# ML estimates for known or invented materials (not simulated directly)

C18H16N2 (space group No. 2)
functional: ML-HSE06 hybrid DFT
electronic part of the relative permittivity (ε_el): 3.13

AsGaO15Ti6 (space group No. 36)
functional: ML-HSE06, on the structure from r2SCAN+U
electronic part of the relative permittivity (ε_el): 4.87